Estimated by a model fitted to DFT

ML-predicted r2SCAN+rVV10 predicts that P4/mbm Mo3B2(100) on P-31c Ti3O(0001) has an ideal work of separation (W_sep) of 5.1 J m-2.